Surrogate-model predictions

## film of rhombohedral CaPdF₆(011̄2) on hexagonal YCuO₂(101̄0)
surrogate r2SCAN+rVV10 results
interfacial work of separation: 1.11 J m-2

## film of hexagonal AuSn(101̄0) on CsCl-type VTc(111)
surrogate r2SCAN+rVV10 results
interfacial work of separation: 3.07 J m-2

## film of tetragonal MnAl(201) on orthorhombic Fe₃Al₂Si₄(010)
surrogate r2SCAN+rVV10 results
interfacial work of separation: 3.26 J m-2

## TiAl(101) on CaSnO3(001) (orthorhombic perovskite structure)
surrogate r2SCAN+rVV10 results
remark: this method failed a lab check: a work of adhesion's change between two substrates
interfacial work of separation: 3.47 J m-2

## film of hexagonal TaSi₂(101̄0) on NaCl-type KH(110)
surrogate r2SCAN+rVV10 results
remark: this method failed a lab check: work of separation
interfacial work of separation: 1.29 J m-2

## film of cubic MgSe(100) on rhombohedral NaErS₂(101̄4)
surrogate r2SCAN+rVV10 results
interfacial work of separation: 1 J m-2

## film of hexagonal Zn(0001) on B2 PrCd(111)
surrogate r2SCAN+rVV10 results
interfacial work of separation: 1.81 J m-2

## film of bct In(101) on orthorhombic RuSb₂(010)
surrogate r2SCAN+rVV10 results
remark: this method failed a lab check: work of separation
interfacial work of separation: 1.29 J m-2

## film of orthorhombic Nb₃B₄(001) on tetragonal BaSe₃(001)
surrogate r2SCAN+rVV10 results
remark: this method failed a lab check: work of separation
interfacial work of separation: 2.88 J m-2

## film of orthorhombic PtGe₂(110) on cubic C(110)
surrogate r2SCAN+rVV10 results
remark: this method failed a lab check: work of separation
interfacial work of separation: 2.78 J m-2

## film of CsCl-type TiRe(110) on tetragonal Ni₃P(100)
surrogate r2SCAN+rVV10 results
interfacial work of separation: 4.91 J m-2

## film of rhombohedral KNdTe₂(0001) on cubic Li₂Te(111)
surrogate r2SCAN+rVV10 results
interfacial work of separation: 0.45 J m-2